interface between a-Si0.8Y0.2O1.9 and GaAs / ML-r2SCAN with hybrid band edges (remark: a learned potential made the glass; this method failed a lab check) / CBM of Si0.8Y0.2O1.9 relative to GaAs 3.38 eV
interface between a-Ba2Sc2O5 and GaN / ML-r2SCAN with hybrid band edges (remark: a learned potential made the glass; this method failed a lab check) / CBM of Ba2Sc2O5 relative to GaN 1.55 eV
interface between a-Nb0.7Ti0.3O2.35 and GaN / ML-r2SCAN with hybrid band edges (remark: a learned potential made the glass; this method failed a lab check) / CBM of Nb0.7Ti0.3O2.35 relative to GaN 0.75 eV
interface between a-SiO1.71N0.19 and Ge / ML-r2SCAN with hybrid band edges (remark: a learned potential made the glass; this method failed a lab check) / CBM of Si1O1.71N0.19 relative to Ge 4.21 eV
amorphous Er0.5Si0.5O1.27N0.32 on 4H-SiC / ML-r2SCAN with hybrid band edges (remark: a learned potential made the glass; this method failed a lab check; 4f levels left out) / CBM of Er0.5Si0.5O1.27N0.32 relative to 4H-SiC 1.36 eV
interface between a-Dy0.9Ta0.1O0.97N0.42 and GaN / ML-r2SCAN with hybrid band edges (remark: a learned potential made the glass; this method failed a lab check; 4f levels left out) / CBM of Dy0.9Ta0.1O0.97N0.42 relative to GaN 1.00 eV
amorphous Ti0.6Ge0.4O1.71N0.19 on 4H-SiC / ML-r2SCAN with hybrid band edges (remark: a learned potential made the glass; this method failed a lab check) / CBM of Ti0.6Ge0.4O1.71N0.19 relative to 4H-SiC 0.03 eV
interface between a-B0.6Al0.4O0.91N0.39 and Ga2AsP / ML-r2SCAN with hybrid band edges (remark: a learned potential made the glass; this method failed a lab check) / CBM of B0.6Al0.4O0.91N0.39 relative to Ga2AsP 2.84 eV
interface between a-Hf0.8Ba0.2O1.8 and GaN / ML-r2SCAN with hybrid band edges (remark: a learned potential made the glass; this method failed a lab check) / CBM of Hf0.8Ba0.2O1.8 relative to GaN 1.99 eV
interface between a-Nb0.8Mg0.2O1.6N0.4 and GaN / ML-r2SCAN with hybrid band edges (remark: a learned potential made the glass; this method failed a lab check) / CBM of Nb0.8Mg0.2O1.6N0.4 relative to GaN 0.47 eV
interface between a-Si0.8Al0.2O1.9 and GaSb / ML-r2SCAN with hybrid band edges (remark: a learned potential made the glass; this method failed a lab check) / CBM of Si0.8Al0.2O1.9 relative to GaSb 3.82 eV
interface between a-La0.7Y0.3O1.29N0.14 and GaN / ML-r2SCAN with hybrid band edges (remark: a learned potential made the glass; this method failed a lab check) / CBM of La0.7Y0.3O1.29N0.14 relative to GaN 1.20 eV
interface between a-Ta0.6Al0.4O2.1 and 4H-SiC / ML-r2SCAN with hybrid band edges (remark: a learned potential made the glass; this method failed a lab check) / CBM of Ta0.6Al0.4O2.1 relative to 4H-SiC 0.51 eV
amorphous Tb2Hf2O7 on GaN / ML-r2SCAN with hybrid band edges (remark: a learned potential made the glass; this method failed a lab check; 4f levels left out) / CBM of Tb2Hf2O7 relative to GaN 1.67 eV
amorphous Zn0.7Hf0.3O1.3 on GaN / ML-r2SCAN with hybrid band edges (remark: a learned potential made the glass; this method failed a lab check) / CBM of Zn0.7Hf0.3O1.3 relative to GaN 0.32 eV
interface between a-La0.8Hf0.2O1.6 and GaN / ML-r2SCAN with hybrid band edges (remark: a learned potential made the glass; this method failed a lab check) / CBM of La0.8Hf0.2O1.6 relative to GaN 1.79 eV
interface between a-GaTbO3 and InAs / ML-r2SCAN with hybrid band edges (remark: a learned potential made the glass; this method failed a lab check; 4f levels left out) / CBM of GaTbO3 relative to InAs 2.44 eV
interface between a-TaInO4 and SiGe / ML-r2SCAN with hybrid band edges (remark: a learned potential made the glass; this method failed a lab check) / CBM of TaInO4 relative to SiGe 0.44 eV
interface between a-Ga0.8Al0.2O1.5 and Ge / ML-r2SCAN with hybrid band edges (remark: a learned potential made the glass; this method failed a lab check) / CBM of Ga0.8Al0.2O1.5 relative to Ge 0.65 eV
interface between a-SnO2 and SiGe / ML-r2SCAN with hybrid band edges (remark: a learned potential made the glass; this method failed a lab check) / CBM of SnO2 relative to SiGe -1.25 eV
interface between a-B2Si2O7 and 1L WS2 / ML-r2SCAN with hybrid band edges (remark: a learned potential made the glass; this method failed a lab check) / CBM of B2Si2O7 relative to WS2 3.23 eV
interface between a-Ge0.9Pr0.1O1.95 and 4H-SiC / ML-r2SCAN with hybrid band edges (remark: a learned potential made the glass; this method failed a lab check; 4f levels left out) / CBM of Ge0.9Pr0.1O1.95 relative to 4H-SiC 0.06 eV
interface between a-Si0.8Ga0.2O0.76N0.76 and GaN / ML-r2SCAN with hybrid band edges (remark: a learned potential made the glass; this method failed a lab check) / CBM of Si0.8Ga0.2O0.76N0.76 relative to GaN 2.41 eV
interface between a-Ti0.7Sc0.3O1.85 and 4H-SiC / ML-r2SCAN with hybrid band edges (remark: a learned potential made the glass; this method failed a lab check) / CBM of Ti0.7Sc0.3O1.85 relative to 4H-SiC -0.32 eV
amorphous Al0.9Ba0.1O1.45 on Si / ML-r2SCAN with hybrid band edges (remark: a learned potential made the glass; this method failed a lab check) / CBM of Al0.9Ba0.1O1.45 relative to Si 1.61 eV
amorphous Ta0.7Y0.3O2.2 on 4H-SiC / ML-r2SCAN with hybrid band edges (remark: a learned potential made the glass; this method failed a lab check) / CBM of Ta0.7Y0.3O2.2 relative to 4H-SiC 0.31 eV
interface between a-B2Si2O7 and 1L WSe2 / ML-r2SCAN with hybrid band edges (remark: a learned potential made the glass; this method failed a lab check) / CBM of B2Si2O7 relative to WSe2 2.74 eV
interface between a-Al0.8Ti0.2O1.37N0.15 and Ge / ML-r2SCAN with hybrid band edges (remark: a learned potential made the glass; this method failed a lab check) / CBM of Al0.8Ti0.2O1.37N0.15 relative to Ge 1.96 eV
amorphous La0.9Hf0.1O1.13N0.28 on GaN / ML-r2SCAN with hybrid band edges (remark: a learned potential made the glass; this method failed a lab check) / CBM of La0.9Hf0.1O1.13N0.28 relative to GaN 1.02 eV
interface between a-Hf0.8Ta0.2O2.1 and GaN / ML-r2SCAN with hybrid band edges (remark: a learned potential made the glass; this method failed a lab check) / CBM of Hf0.8Ta0.2O2.1 relative to GaN 1.71 eV
amorphous Hf0.6Tm0.4O1.8 on InAs / ML-r2SCAN with hybrid band edges (remark: a learned potential made the glass; this method failed a lab check; 4f levels left out) / CBM of Hf0.6Tm0.4O1.8 relative to InAs 3.43 eV
interface between a-P0.9Nd0.1O1.09N0.27 and SiGe / ML-r2SCAN with hybrid band edges (remark: a learned potential made the glass; this method failed a lab check; 4f levels left out) / CBM of P0.9Nd0.1O1.09N0.27 relative to SiGe 3.85 eV